Surrogate-model predictions (not simulated directly):

* AgAl3P2S2 in P-4m2, interstitial Li, in the growth that favours it most: ML-r2SCAN with HSE06 band edges (remark: further charges may be stable) ΔH_f (E_F = E_VBM + E_g/2) 0.89 eV
* Mg₂TiAl₄AgS₁₀ in P1̄, point defect N_S, at the allowed chemical potentials that minimize its formation energy: ML-r2SCAN+rVV10 with HSE06 band edges (remark: further charges may be stable) ΔH_f (E_F = E_VBM + E_g/2) 1.65 eV
* RbAgSe₄ in P2₁2₁2₁, point defect Cl_Se, at the allowed chemical potentials that minimize its formation energy: ML-r2SCAN+rVV10 with HSE06 band edges (remark: further charges may be stable) ΔH_f (E_F = E_VBM + E_g/2) 1.27 eV
* HgZn₂Te₃ in Fdd2, point defect Te_Zn, at the allowed chemical potentials that minimize its formation energy: ML-r2SCAN with HSE06 band edges (remark: further charges may be stable) ΔH_f (E_F = E_VBM + E_g/2) 1.63 eV
* ordered CoSn₀.₅Si₀.₅N₂ in Pmc2₁, point defect Sb_Si: an ML model of the study of a defect (r2SCAN+rVV10, against HSE06's band edges, with one trapped carrier's self-interaction removed) (remark: further charges may be stable) E_form (mid-gap Fermi level, growth conditions favoring the defect) 2.28 eV
* LiBaSb in P4/nmm, point defect Sbᵢ, at the allowed chemical potentials that minimize its formation energy: ML-r2SCAN with HSE06 band edges (remark: further charges may be stable) ΔH_f (E_F = E_VBM + E_g/2) 2.36 eV
* PbZrO₃ in Pbam, point defect Co_Zr: an ML model of the study of a defect (r2SCAN, against HSE06's band edges, with one trapped carrier's self-interaction removed) (remark: further charges may be stable) E_form (mid-gap Fermi level, growth conditions favoring the defect) 0.28 eV
* PbCa₂(CO₃)₂F₂ in Cmcm, point defect O_F, at the allowed chemical potentials that minimize its formation energy: ML-r2SCAN with HSE06 band edges (remark: further charges may be stable) ΔH_f (E_F = E_VBM + E_g/2) 0.61 eV
* ordered Sr₀.₅Ca₀.₅Se in P4/nmm, point defect Br_Se, at the allowed chemical potentials that minimize its formation energy: ML-r2SCAN+rVV10 with HSE06 band edges (remark: further charges may be stable) ΔH_f (E_F = E_VBM + E_g/2) -1.15 eV
* Ba₂AgSb in Fm3̄m, point defect Ta_Sb, at the allowed chemical potentials that minimize its formation energy: ML-r2SCAN+rVV10 with HSE06 band edges (remark: further charges may be stable) ΔH_f (E_F = E_VBM + E_g/2) 3.47 eV
* Sr₄Nb₂O₉ in P2₁/c, point defect W_Nb, at the allowed chemical potentials that minimize its formation energy: ML-r2SCAN with HSE06 band edges (remark: further charges may be stable) ΔH_f (E_F = E_VBM + E_g/2) -1.46 eV
* AgGa(SeO3)2 in Pnma, F on O's site, in the growth that favours it most: ML-r2SCAN with HSE06 band edges (remark: further charges may be stable) ΔH_f (E_F = E_VBM + E_g/2) 1.17 eV